Surrogate-model predictions

* polar orthorhombic HfO2, nearest-neighbour pair of Ag at a site normally held by Hf and the Cr interstitial: ML-estimated HSE06 (remark: shallow levels aren't counted) transition level for -3/-4 relative to the VBM 5.51 eV
* wurtzite GaN, zinc on the gallium site beside sodium at a gallium site: ML-HSE06 (remark: shallow levels aren't counted) transition level above valence band (+1/0) 0.33 eV